# Estimates from a network trained on simulations for known or invented materials

At the ML-r2SCAN with HSE06 band edges level, a TaNi2Ga contact on Ge (111) (remark: this method failed a lab check) shows an E_c − E_F at the interface of 0.5 eV.

At the ML-r²SCAN level, LiGaSe2 (P3m1) shows an ε_∞ (r2SCAN) of 6.1.

At the ML-r²SCAN level, Er2Ni6As7Pd6 (P-6) shows a bulk modulus B_0 of 149 GPa.

At the ML-r2SCAN+D3 level, non-crystalline Ga40Sb15Se20Te25 (remark: a learned potential made the glass) shows a predicted bandgap without tail states of 1.4 eV.

According to ML-HSE, Pr3IrTe4 (Cc) has an optical dielectric constant of 13.

At the ML-r²SCAN level, TlOs(PO4)2 (R-3) shows an electron effective mass of 4 m_0.

According to ML-r²SCAN, a HfMo gate on a-HfO2 (remark: a learned potential made the glass; this method failed a lab check) has a Φ_m,eff of 3.6 eV.

According to ML-r²SCAN, Ni alloyed with V (T = 450 K) has a grain boundary segregation free energy of -0.2 eV.

At the ML-r2SCAN+rVV10 level, non-crystalline C61H26B10O3 (1.690 g/cc) (remark: a learned potential made the glass) shows an elastic modulus (E) of 103 GPa.

According to ML-r2SCAN+rVV10, the NiAl (110)/monolayer Sb2Te3 junction has a work of separation without relaxation of 1.0 J/m2.

At the ML-r2SCAN+rVV10 level, a film of orthorhombic BaI2 (001) on rhombohedral TlErS2 (0001) (remark: this method failed a lab check) shows an ideal work of separation (W_sep) of 0.3 J/m2.

At the ML-r²SCAN level, Cr3InFe3Co2NiSn2 (Imm2) shows a bulk resistivity at room temperature of 79 micro-ohm cm.

According to ML-r2SCAN with HSE06 band edges, a La4Rh3 contact on ZnO (0001) (remark: this method failed a lab check) has an E_c − E_F at the interface of -0.5 eV.

According to ML-r²SCAN, the (011) surface of Zn2SnTe (Pmma) has a r2SCAN-calculated adsorption energy E_ads for CO of -0.3 eV.

According to ML-HSE, Sn on As's site in Ba3(BO3)As (P63/mmc) (remark: further charges may be stable) has a donor level (1+/0) above E_v of 0.6 eV.

According to ML-r2SCAN+rVV10, a neutral Se vacancy in SbSe4 (I4_1/amd) (Se-rich growth conditions) has a defect formation enthalpy ΔH_f of 0.0 eV.

At the ML-r2SCAN+rVV10 with HSE06 band edges level, I4/mcm Ta2B(001) on I4/mmm La2O2Te(103) (remark: this method failed a lab check) shows an E_c − E_F at the interface of 0.8 eV.

According to ML-GGA-PBEsol, a (010) slab of Zr6N7 (Cmcm) has a work function φ of 3.4 eV.

According to ML-HSE06+SOC, the InP/InAlAs (In content 87.5%) heterojunction, strained to GaAs (001) (remark: this method failed a lab check) has a conduction-band edge of In0.875Al0.125As above that of InP of -0.3 eV.

At the ML-r²SCAN level, K2Pt(CP)4Br2 (P2_1/c) shows a predicted energy band gap of 1.5 eV.

According to ML-r2SCAN+rVV10 with HSE06 band edges, CuZn (110)/LiNbO3 (11−20) has an E_c − E_F at the interface of 0.7 eV.

At the ML-r²SCAN level, a (0001) slab of ScBTeO6 (P312) shows an E_vac − E_VBM of 8.2 eV.

At the ML-r²SCAN level, Cs6Ca5GaBr18 (P-1) shows an ε_∞ (r2SCAN) of 3.0.

At the ML-r2SCAN+U level, MgSiF6 (P31m) (remark: without LO-TO splitting) shows a maximum zone-center phonon frequency (no LO-TO splitting) of 774 1/cm.

At the ML-r2SCAN+rVV10 level, non-crystalline Si0.71B0.21Ba0.08O0.641N0.783 (remark: a learned potential made the glass) shows a mass density of 2.9 g/cc.

At the ML-r²SCAN level, Zn and Ni on each other's sites in BaZn10CoNi5Rh (Cmce) (charge: 0) shows a formation energy of a close antisite pair of 0.3 eV.

At the ML model of a dielectric-dependent hybrid+SOC level, the Ba0.5Sr0.5TiO3/Ba0.5Pb0.5TiO3 heterojunction, strained to Ba0.5Sr0.5TiO3 (001) (remark: this method failed a lab check) shows a valence-band edge of Ba0.5Sr0.5TiO3 above that of Ba0.5Pb0.5TiO3 of -0.7 eV.

At the ML-r2SCAN+rVV10 level, ordered LaTe5.25S0.75P3 (P4_32_12) shows a predicted energy band gap of 0.8 eV.

According to ML-r²SCAN, Pt and Mg on each other's sites in Mg3Ir2Pt18 (Fd-3m) (charge: 0) has a formation energy of a close antisite pair of 0.8 eV.

At the ML-r2SCAN+rVV10 level, CuPd (110)/TaC (001) (remark: this method failed a lab check) shows a separation work of 2.9 J/m2.

According to ML-r²SCAN, B and Co on each other's sites in PrCoB (P4/nmm) (charge: 0) has a formation energy of a close antisite pair of 3.0 eV.

At the ML-r²SCAN level, a dilute Ga solute in Hf (P63/mmc) shows a ΔH_sol (elemental solute reference) of -0.6 eV.